Estimates for ideal, clean interfaces

Crystal & Theory & Work of separation [J/m²] \\
\hline
P63/mmc Ti2GaC(0001) on Pm-3m PdCu3(110) & estimated r2SCAN+rVV10 & 4.25 \\
I4/mmm Rb2CaH4(001) on P4/nmm PrOCl(001) & estimated r2SCAN+rVV10 & 0.17 \\